Crystal	Symmetry	Case	Functional	Remark	Result
Nb$_3$Sb$_2$Te$_5$	Pm$\bar{3}$m, #221	interstitial hydrogen atom	an ML model of the study of a defect (r2SCAN, against HSE06's band edges)	further charges may be stable	defect formation energy E$_f$ (E$_F$ at midgap, most favorable chemical potentials) 1.48 eV
aluminum arsenide AlAs	F$\bar{4}$3m, #216	zirconium atom occupying an aluminum lattice site	an ML model of the study of a defect (r2SCAN, against HSE06's band edges)	further charges may be stable	defect formation energy E$_f$ (E$_F$ at midgap, most favorable chemical potentials) 2.07 eV
indium selenide InSe	P6$_3$/mmc, #194	sulfur atom occupying a selenium lattice site, growth conditions giving the lowest defect formation energy	ML-r2SCAN+rVV10 with HSE06 band edges	further charges may be stable	midgap formation energy 0.06 eV
lanthanum zirconium oxide La$_2$Zr$_2$O$_7$	Fd$\bar{3}$m, #227	terbium atom occupying a lanthanum lattice site, growth conditions giving the lowest defect formation energy	ML-r2SCAN with HSE06 band edges	further charges may be stable	midgap formation energy 0.13 eV
NF$_3$	Pnma, #62	nitrogen antisite on the fluorine site, growth conditions giving the lowest defect formation energy	ML-r2SCAN with HSE06 band edges	further charges may be stable	midgap formation energy 3.57 eV
GeSb2S4	R3m	As on Ge's site, in the growth that favours it most	ML-r2SCAN+rVV10 with HSE06 band edges	further charges may be stable	midgap formation energy 0.40 eV
calcium magnesium nitride CaMg$_2$N$_2$	P$\bar{3}$m1, #164	gallium atom occupying a nitrogen lattice site	an ML model of the study of a defect (r2SCAN, against HSE06's band edges)	further charges may be stable	defect formation energy E$_f$ (E$_F$ at midgap, most favorable chemical potentials) 5.26 eV
Bi$_4$Ge$_3$O$_{12}$	I$\bar{4}$3d, #220	bismuth self-interstitial, growth conditions giving the lowest defect formation energy	ML-r2SCAN with HSE06 band edges	further charges may be stable	midgap formation energy 3.13 eV
Sr2O(CN2)	R-3m	Li on Sr's site, in the growth that favours it most	ML-r2SCAN with HSE06 band edges	further charges may be stable	midgap formation energy 1.16 eV
cesium phosphide CsP$_5$	Pmc2$_1$, #26	interstitial hydrogen atom	an ML model of the study of a defect (r2SCAN, against HSE06's band edges)	further charges may be stable	defect formation energy E$_f$ (E$_F$ at midgap, most favorable chemical potentials) 1.25 eV
ScAsS$_3$	Pnma, #62	scandium antisite on the arsenic site, growth conditions giving the lowest defect formation energy	ML-r2SCAN+rVV10 with HSE06 band edges	further charges may be stable	midgap formation energy 0.51 eV
Sc$_2$TeS$_2$	Immm, #71	interstitial hydrogen atom	an ML model of the study of a defect (r2SCAN+rVV10, against HSE06's band edges)	further charges may be stable	defect formation energy E$_f$ (E$_F$ at midgap, most favorable chemical potentials) 1.25 eV
CaS3O10	P21/c	Ta on O's site, in the growth that favours it most	ML-r2SCAN with HSE06 band edges	further charges may be stable	midgap formation energy 5.82 eV
As$_2$H$_9$C$_{15}$S$_6$N$_4$	P2$_1$, #4	interstitial fluorine atom, growth conditions giving the lowest defect formation energy	ML-r2SCAN with HSE06 band edges	further charges may be stable	midgap formation energy 0.98 eV
HoSeBr	Pmmn, #59	interstitial beryllium atom	an ML model of the study of a defect (r2SCAN+rVV10, against HSE06's band edges)	further charges may be stable	defect formation energy E$_f$ (E$_F$ at midgap, most favorable chemical potentials) 0.69 eV
magnesium cadmium zinc sulfide MgCdZn$_2$S$_4$	I$\bar{4}$, #82	sodium atom occupying a zinc lattice site	an ML model of the study of a defect (r2SCAN, against HSE06's band edges, with one trapped carrier's self-interaction removed)	further charges may be stable	defect formation energy E$_f$ (E$_F$ at midgap, most favorable chemical potentials) 0.60 eV